amorphous SiO2/HfO2 stack with an oxide layer whose cations are 75% boron and 25% dysprosium
functional: ML-r²SCAN
remark: a learned potential made the glass; this method failed a lab check; the HfO2 is largely crystalline
ΔV_th: -0.230 V

CdBiO2F (space group P21/m, no. 11), (001) facet, from the bulk band edges
functional: ML-r²SCAN
ionisation energy: 5.93 eV

Hf2Si (space group Pnma, no. 62), (101) facet
functional: ML-r²SCAN
electron work function: 3.97 eV

Ru2SiO7 (space group C2221, no. 20), native ruthenium interstitial
functional: ML-HSE06
remark: further charges may be stable
trap level E_t − E_v (0/−): 1.48 eV

Mn3BeCd3Se6S4 (space group R-3)
functional: ML-r2SCAN+rVV10
predicted E_gap: 0.00 eV

amorphous In66C22H12 at 2.440 g/cm³
functional: ML-r2SCAN+rVV10
remark: a learned potential made the glass
ΔE_form: 0.18 eV atom⁻¹

Mg21CoSiRu20 (space group P4/mbm, no. 127), (310) facet
functional: ML-RPBE
DFT-RPBE adsorption energy E_ads of Cl: -1.87 eV

a-Al–Se–S (24 at.% Al, 6 at.% Se and 70 at.% S)
functional: an ML model of a learned potential
density: 2.26 g/cm3